Machine-learning estimates, not calculations

formula	symmetry	case	method	result
sphalerite-type CdTe	-	In on the Cd sublattice directly beside the Mg_Cd substitutional defect	estimated HSE06	energy gain upon In_Cd(+1) + Mg_Cd(0) → In_Cd–Mg_Cd(+1) 0.04 eV
crystalline InGaZnO4, with Ga and Zn ordered in rows	-	complex of P in place of one O atom and W substituting for In	ML-predicted HSE06	binding energy of the complex formed via P_O(0) + W_In(+2) → P_O–W_In(+2) 1.65 eV
zinc-blende ZnS	-	Ti on the Zn site next to a Co_i interstitial	ML-estimated HSE06	energy lowering upon pairing, Ti_Zn(+1) + Co_i(+1) → Ti_Zn–Co_i(+2) -0.26 eV
HfO2	Pca21	1NN complex of the B-on-Hf substitution with one Zr atom in place of a host Hf atom	ML-HSE06	neutral complex dissociation energy 0.03 eV
diamond cubic Si	Fd-3m	Be_Si-Na_i pair	ML-HSE06	fixed-charge binding energy for Be_Si(-2) + Na_i(+1) → Be_Si–Na_i(-1) 0.95 eV
rock-salt MgO	-	interstitial H directly beside the H_i defect	ML-predicted HSE06	neutral-state association energy 3.43 eV
zinc-blende SiGe	F-43m	complex of a Pd_Si substitution and a vacant Si site, an ordered alloy	surrogate HSE06	complex binding energy for total charge -2 0.43 eV
diamond (carbon)	-	defect pair of an interstitial O atom and a substitutional vanadium impurity	ML-HSE06 hybrid DFT	binding energy (positive if they attract) (vanadium_C(0) + O_i(0) → vanadium_C–O_i(0)) 1.91 eV
Ge-I	-	substitutional Te on the Ge site paired with one Ni atom in an interstitial position at nearest-neighbour distance	ML-estimated HSE06	E_B (neutral) -0.01 eV
zinc-blende GaAs	F-43m	Al on Ga's site next to Si on As's site	ML-predicted HSE06	pair binding energy for a Fermi level at mid-gap -0.1 eV
α-Al2O3	-	one Be atom in place of a host Al atom and the Mg-on-Al substitution on neighbouring sites	surrogate HSE06	binding energy in the neutral charge state 0.88 eV
wurtzite AlN	-	O_N substitution next to a C interstitial	ML-estimated HSE06	Fermi-level-dependent binding energy at the valence band's top -2.75 eV